Estimates, from a fitted model

Table. ML-estimated conduction-band effective mass [m₀].
Hg3N2 (Ia-3): 0.138
Al6InGa4Sb3As8: 0.122
Cd0.08Mg0.92Te: 0.240
Bi2ZnTe4: 0.184
Rb3Zr2Ag3Se7: 0.71
Pb0.89Sn0.11Se: 0.0475
tantalum(IV) bromide (TaBr4): 1.75
BeAl2S4: 0.58
Hg0.2Zn0.8S (F-43m, cubic): 0.193
As3F8: 1.72
Ba0.97La0.03GeO3: 0.447
Si0.9B0.1 (Fd-3m, cubic): 0.319
Bi6ZnO10: 0.61
Cd1.45In1.1Sn0.315Ti0.135O4: 0.225
HgGa2Tl2Te3S4: 0.247
CaGaInO4 (R-3m, rhombohedral): 0.305